Estimates for ideal, clean interfaces

crystal  method  remark  work of separation W_sep [J/m²]
Fm-3m YH2(111) on Pm-3m FeCo(110)  estimated r2SCAN+rVV10  -  2.34
tetragonal KrF2 (112)/orthorhombic YCuS2 (100)  estimated r2SCAN+rVV10  -  1.8
cubic PrH2 (111)/rhombohedral NaTmS2 (0001)  estimated r2SCAN+rVV10  this method failed a lab check: work of separation  0.85
P-421c Pd4S(001) on Pm-3n V3Sn(110)  estimated r2SCAN+rVV10  -  5.68
Pa-3 CuS2(110) on I4/mmm NbPd3(001)  estimated r2SCAN+rVV10  -  3.82
Fm-3m Co2FeSi(110) on P-43m Cu3VSe4(110)  estimated r2SCAN+rVV10  this method failed a lab check: work of separation  1.49
Ibam Ti6Ge5(110) on P63mc CdS(11-20)  estimated r2SCAN+rVV10  this method failed a lab check: work of separation  1.77
Pnnm Zr2Se(010) on R-3m Sb2Te2Se(0001)  estimated r2SCAN+rVV10  this method failed a lab check: work of separation  1.81